Predictions of a model fitted to DFT for real and hypothetical materials (not calculations).

We ran ML-r2SCAN meta-GGA on F8Li2Zn (I4/mmm) and found that its low-frequency dielectric constant is 10.9.